Estimates from a network trained on simulations for known or invented materials:

At the ML-DFT (r2SCAN) level, glassy tantalum silicon yttrium titanium oxide (Ta0.66Si0.14Y0.14Ti0.06O2.26) (remark: a learned potential made the glass) shows a formation energy of -3.02 eV atom⁻¹.